Estimated by a model fitted to DFT

crystal  symmetry  case  functional  binding energy Eb (energy released on pairing) for Ca_Hf²⁻ + Beᵢ²⁺ ⇌ (Ca_Hf-Beᵢ)⁰ [eV]
monoclinic HfO₂  P2₁/c  Ca–Be defect pair (Ca_Hf–Beᵢ)  ML-predicted HSE06 hybrid DFT  1.49